# A fitted model's guesses for possibly hypothetical materials

Ca_i in CaSeO3 (Pnma, #62) was studied in ML-r2SCAN with HSE06 band edges (remark: further charges may be stable), where its (-/0) acceptor level above the valence band equals 3.94 eV. N_O in CaGd2BeO5 (calcium gadolinium beryllium oxide) (Pna2_1, #33) was studied in ML-DD-RSH-CAM (remark: further charges may be stable), where its (-/0) acceptor level above the valence band equals 3.00 eV. Within ML-DD-RSH-CAM, In_Si in Si5O(PO4)6 (R-3, #148) (remark: further charges may be stable) is found to have a (-/0) acceptor level above the valence band of 3.06 eV. Within ML-DD-RSH-CAM, Rh_Cd in Mg9Zn6Cd5O20 (magnesium zinc cadmium oxide) (Cmmm, #65) (remark: further charges may be stable) is found to have a (-/0) acceptor level above the valence band of 4.25 eV. P_Sb in Al4SbAs3 (P-43m, #215) was studied in ML-DD-RSH-CAM (remark: further charges may be stable), where its (-/0) acceptor level above the valence band equals 1.83 eV. Within ML-r2SCAN with HSE06 band edges, Ni_Ti in Sr3Ti2O7 (strontium titanium oxide) (Cmc2_1, #36) (remark: further charges may be stable) is found to have a (-/0) acceptor level above the valence band of 1.75 eV. N on O's site in HfO2 (Pbca) was studied in ML-r2SCAN with HSE06 band edges (remark: further charges may be stable), where its (-/0) acceptor level above the valence band equals 2.27 eV. C_O in Ba2TiO4 (barium titanium oxide) (P2_1/c, #14) was studied in ML-r2SCAN with HSE06 band edges (remark: further charges may be stable), where its (-/0) acceptor level above the valence band equals 3.39 eV. V_Ba in Cu2Al2Te3Ba (C2, #5) was studied in ML-r2SCAN+rVV10 with HSE06 band edges (remark: further charges may be stable), where its (-/0) acceptor level above the valence band equals 0.07 eV. Within ML-r2SCAN with HSE06 band edges, C_P in GaP (gallium phosphide) (F-43m, #216) (remark: further charges may be stable) is found to have a (-/0) acceptor level above the valence band of 0.04 eV. Within ML-r2SCAN+rVV10 with HSE06 band edges, Br_Se in Ba2P2Se6 (P2_1/c, #14) (remark: further charges may be stable) is found to have a (-/0) acceptor level above the valence band of 1.58 eV. Within ML-r2SCAN with HSE06 band edges, Mg on Al's site in Al4SiO8 (C2/m) (remark: further charges may be stable) is found to have a (-/0) acceptor level above the valence band of 1.62 eV.